Output of a DFT surrogate for known or invented materials (not first-principles results):

tetragonal Sr2MgPd4Al3(001) surface in P-4m2; ML-r2SCAN; surface formation energy: 0.97 J m-2